Properties predicted by machine learning for real and hypothetical materials:

We ran ML-r²SCAN on amorphous Ta54Ga41Ti5 oxynitride with 7% N (remark: a learned potential made the glass) and found that its predicted bandgap energy with band tails included is 3.2 eV.

We ran ML-r²SCAN on glassy Si–Y–La–O–N (19.7 at.% Si, 15.9 at.% Y, 2.3 at.% La, 52.8 at.% O and 9.3 at.% N) (remark: a learned potential made the glass) and found that its predicted bandgap energy with band tails included is 3.8 eV.

When glassy GeSiS (atomic ratio Ge:Si:S = 42:17:41) is calculated with ML-r²SCAN+D3 (remark: a learned potential made the glass), the predicted band gap Eg excluding band-tail states is 1.5 eV.

When glassy SiAsSeS (atomic ratio Si:As:Se:S = 6:48:26:20) is calculated with ML-HSE06 (remark: a learned potential made the glass), the predicted band gap Eg excluding band-tail states is 2.3 eV.

We ran ML-HSE06 on amorphous Ge16Ga24S60 (remark: a learned potential made the glass) and found that its predicted band gap Eg excluding band-tail states is 2.9 eV.

We ran ML-r²SCAN on glassy Si–La–O–N (28.3 at.% Si, 6.6 at.% La, 61.8 at.% O and 3.3 at.% N) (remark: a learned potential made the glass) and found that its predicted bandgap energy with band tails included is 4.0 eV.

We ran ML-r²SCAN+D3 on glassy SbTeSe (atomic ratio Sb:Te:Se = 17:20:63) (remark: a learned potential made the glass) and found that its predicted band gap Eg excluding band-tail states is 1.0 eV.

We ran ML-r²SCAN on amorphous Si68Al19Ta13 oxide (remark: a learned potential made the glass) and found that its predicted bandgap energy with band tails included is 3.9 eV.

When glassy Si–Sr–O–N (26.3 at.% Si, 15.4 at.% Sr, 39.1 at.% O and 19.2 at.% N) is calculated with ML-r²SCAN (remark: a learned potential made the glass), the predicted bandgap energy with band tails included is 3.2 eV.

We ran ML-HSE06 on amorphous Si54Al29Mg17 oxide (remark: a learned potential made the glass) and found that its predicted bandgap energy with band tails included is 5.6 eV.

We ran ML-r²SCAN on glassy Si–La–Y–O–N (24.3 at.% Si, 10.8 at.% La, 2.2 at.% Y, 51.3 at.% O and 11.3 at.% N) (remark: a learned potential made the glass) and found that its predicted bandgap energy with band tails included is 3.6 eV.

When glassy Si–Ti–Mg–O–N (16.7 at.% Si, 14.2 at.% Ti, 5.4 at.% Mg, 56.7 at.% O and 7 at.% N) is calculated with ML-HSE06 (remark: a learned potential made the glass), the predicted bandgap energy with band tails included is 3.6 eV.

We ran ML-HSE06 on glassy GeSiSe (atomic ratio Ge:Si:Se = 51:6:43) (remark: a learned potential made the glass) and found that its predicted band gap Eg excluding band-tail states is 1.7 eV.

When glassy Ta15.2Si14.3Y1.6O68.9 is calculated with ML-r²SCAN (remark: a learned potential made the glass), the predicted bandgap energy with band tails included is 3.9 eV.

When amorphous Ge13Se73Te14 is calculated with ML-HSE06 (remark: a learned potential made the glass), the predicted band gap Eg excluding band-tail states is 2.0 eV.

When glassy SiAsTeS (atomic ratio Si:As:Te:S = 5:40:48:7) is calculated with ML-r²SCAN+D3 (remark: a learned potential made the glass), the predicted band gap Eg excluding band-tail states is 1.1 eV.

We ran ML-r²SCAN on glassy Si–Al–Sc–O–N (20 at.% Si, 14.8 at.% Al, 5.2 at.% Sc, 39.6 at.% O and 20.4 at.% N) (remark: a learned potential made the glass) and found that its predicted bandgap energy with band tails included is 3.1 eV.

We ran ML-HSE06 on amorphous Sb54Ta38Sr8 oxide (remark: a learned potential made the glass) and found that its predicted bandgap energy with band tails included is 4.1 eV.

When amorphous Ge14Sb13Te63Se10 is calculated with ML-HSE06 (remark: a learned potential made the glass), the predicted band gap Eg excluding band-tail states is 1.3 eV.

We ran ML-r²SCAN on amorphous Al48Y34Si18 oxide (remark: a learned potential made the glass) and found that its predicted bandgap energy with band tails included is 4.4 eV.

When amorphous Ta47Sc31As22 oxide is calculated with ML-HSE06 (remark: a learned potential made the glass), the predicted bandgap energy with band tails included is 4.8 eV.

We ran ML-r²SCAN on amorphous Si42Al40Sc18 oxide (remark: a learned potential made the glass) and found that its predicted bandgap energy with band tails included is 4.3 eV.

We ran ML-HSE06 on glassy Si22Ti8.5La3.4O66.1 (remark: a learned potential made the glass) and found that its predicted bandgap energy with band tails included is 4.8 eV.

We ran ML-HSE06 on glassy Ta–Si–O–N (18.3 at.% Ta, 12.7 at.% Si, 64.1 at.% O and 4.8 at.% N) (remark: a learned potential made the glass) and found that its predicted bandgap energy with band tails included is 4.2 eV.